Surrogate-model predictions.

| formula | symmetry | system | functional | remark | result |
|---|---|---|---|---|---|
| Ag$_2$GeHgSTe$_3$ | Cm | (11$\bar{1}$) slab | ML-r²SCAN | - | surface energy γ 0.25 J/m^2 |
| CoFe$_3$NbW | R$\bar{3}$m | - | ML-r²SCAN | - | estimated VBM–CBM gap 0.00 eV |
| AgAlCd$_2$O$_4$ | I$\bar{4}$2m | (102) slab | ML-r2SCAN+rVV10 | - | surface energy γ 1.18 J/m^2 |
| a-Al$_{32.6}$Ba$_{9.2}$O$_{58.2}$ | - | - | ML-r2SCAN with HSE06's shift | a learned potential made the glass; this method failed a lab check | estimated Tauc bandgap E$_g$ 5.54 eV |